Q: What does ML-r²SCAN give for Cs3HfTa2VO13 (P212121)?
A: The elastic constant C$_{11}$ is 82 GPa.

Q: What does ML-r²SCAN give for Co9Si4Nb2 (I-42m)?
A: The elastic constant C$_{11}$ is 366 GPa.